# Neural-network predictions for materials that may not exist

[ML-DFT (r2SCAN)] Pr4W8Si8C3 (P4/mmm, tetragonal): permittivity at 633 nm (ε2) = 20.7